Q: What does ML-r²SCAN+rVV10 with HSE06 band edges give for Pnma TiSi(001) on F-43m AlSb(110) (remark: this method failed a lab check)?
A: The n-type barrier height is 0.9 eV.

Q: What does ML-r²SCAN+rVV10 with HSE06 band edges give for indium(001) on antimony trisulfide (100) (remark: this method failed a lab check)?
A: The n-type barrier height is 0.3 eV.

Q: What does ML-r²SCAN+rVV10 with HSE06 band edges give for hafnium monosilicide (210) on CdHfN2(01-12) (R-3m) (remark: this method failed a lab check)?
A: The n-type barrier height is 0.7 eV.

Task: estimate the ML-r²SCAN+rVV10 with HSE06 band edges result for copper monotelluride (001) on platinum tetrafluoride (110) (remark: this method failed a lab check).
Answer: n-type barrier height 1.1 eV

Task: estimate the ML-r²SCAN+rVV10 with HSE06 band edges result for tungsten monoboride (001) on rubidium chloride (100), coincidence cell 2 (remark: this method failed a lab check).
Answer: n-type barrier height 2.6 eV

Task: estimate the ML-r²SCAN+rVV10 with HSE06 band edges result for iron platinum (001) on silica(001) (I-42d) (remark: this method failed a lab check).
Answer: n-type barrier height 3.2 eV

Task: estimate the ML-r²SCAN+rVV10 with HSE06 band edges result for TmMg(110) on Ca2Ga2O5(010) (remark: this method failed a lab check; 4f levels left out).
Answer: n-type barrier height 0.2 eV

Task: estimate the ML-r²SCAN+rVV10 with HSE06 band edges result for gold(111) on copper scandium oxide (11-20) (remark: this method failed a lab check).
Answer: n-type barrier height 2.7 eV

Task: estimate the ML-r²SCAN+rVV10 with HSE06 band edges result for MgAg(100) on yttrium nitride (100) (remark: this method failed a lab check).
Answer: n-type barrier height -0.2 eV

Task: estimate the ML-r²SCAN+rVV10 with HSE06 band edges result for zirconium(10-10) on yttrium fluorosulfide (0001) (remark: this method failed a lab check).
Answer: n-type barrier height 0.4 eV

Q: What does ML-r²SCAN+rVV10 with HSE06 band edges give for zirconium(10-10) on tin(IV) fluoride (001) (remark: this method failed a lab check)?
A: The n-type barrier height is 0.0 eV.

Q: What does ML-r²SCAN+rVV10 with HSE06 band edges give for TaMoN(001) on triclinic HZO(001) [baddeleyite (001)] (remark: this method failed a lab check)?
A: The n-type barrier height is 1.0 eV.

Q: What does ML-r²SCAN+rVV10 with HSE06 band edges give for ScPd3(100) on aluminum phosphide (110) (remark: this method failed a lab check)?
A: The n-type barrier height is 0.8 eV.

Task: estimate the ML-r²SCAN+rVV10 with HSE06 band edges result for Ta2Te3(20-1) on calcium sulfide (100) (remark: this method failed a lab check).
Answer: n-type barrier height 2.6 eV

Task: estimate the ML-r²SCAN+rVV10 with HSE06 band edges result for P63/mmc Ho(10-10) on Pnma MoO3(100) (remark: this method failed a lab check; 4f levels left out).
Answer: n-type barrier height 0.2 eV

Q: What does ML-r²SCAN+rVV10 with HSE06 band edges give for Hf5Ge3(10-10) on monoclinic zirconia(11-1) (remark: this method failed a lab check)?
A: The n-type barrier height is 0.8 eV.